Estimated by a model fitted to DFT

formula & theory & remark & work of separation [J/m²] \\
\hline
film of In (110) (I4/mmm) on Bi2O2Te (112) (I4/mmm) & ML-estimated r2SCAN+rVV10 & this method failed a lab check: work of separation & 0.81 \\